ML-r2SCAN+U and HSE06 predicts that Be7Si2W3O16 (space group Pmn2_1, No. 31) has a largest longitudinal open-circuit electric field per unit uniaxial stress of 13 mV m/N. ML-r2SCAN meta-GGA gives IrPd2Pr (space group R-3m, No. 166) a DOS(E_F) of 0.689 per eV per atom. ML-r2SCAN meta-GGA predicts that Ni4Mg3Sc (space group Pmma, No. 51) has a total magnetic moment per atom of 0.001 μ_B/atom. ML-r2SCAN meta-GGA predicts that MnCoPtSn (space group P4/nmm) has a volume-normalized absorption cross section of a small nanosphere in water (700–1350 nm) of 9.5 μm²/μm³. ML-r2SCAN meta-GGA predicts that AuPt4Ca2Si3 (space group P-4m2, No. 115) has a reflectance (λ = 450 nm) of 47.1 %. ML-r2SCAN meta-GGA gives InCu3S4 (space group I-42m, No. 121) a C12 of 75 GPa. ML-r2SCAN meta-GGA gives Mg3In2O4 (space group P-421m) a total magnetic moment per atom of 0.000 μ_B/atom. ML-r2SCAN meta-GGA predicts that AlIn2Ag5 (space group Pbam, No. 55) has an interband part of Im ε(ω) at a photon energy of 5 eV of 3.00. ML-r2SCAN meta-GGA gives Y15Al12Ga8Ag10 (space group C2/m) a luminous transmittance of a 10 nm thick film of 25.2 %. ML-r2SCAN+U and HSE06 gives Cr6ZnO16 (space group P2/m, No. 10) a double refraction of 0.201. ML-r2SCAN meta-GGA predicts that Pm2SiO4Se (space group Pbcm, No. 57) (at a temperature of 300 K) has a median τ_ph (heat carriers) of 6.3 ps. ML-r2SCAN+rVV10 gives W2C(010) on top of MgO(100) an interface dipole (ID) of 2.50 eV. ML-r2SCAN meta-GGA gives the (113) surface of MnBaSbF (space group P4/nmm, No. 129) a predicted surface electronic gap of 0.92 eV. ML-r2SCAN shifted to the HSE06 gap predicts that Al7Ba6O16F (space group I-42d, No. 122) has a n_o(589 nm) of 1.69. ML-r2SCAN meta-GGA predicts that BiInNi2Zr2 (space group I-42d, No. 122) (at a temperature of 300 K) has a lattice contribution to the thermal conductivity with 100 nm grains of 5.4 W/(m·K). ML-r2SCAN+rVV10 gives a-SiO2–Y2O3–Al2O3 (67.5 mol% SiO2, 19.2 mol% Y2O3, 13.2 mol% Al2O3) (remark: a learned potential made the glass) a mean number of nearest neighbours around a cation of 4.80.